# Estimates from a network trained on simulations for real and hypothetical materials (not first-principles results)

When lanthanum yttrium oxide (R3c) is calculated with ML-HSE06, the predicted band-gap energy is 6.0 eV.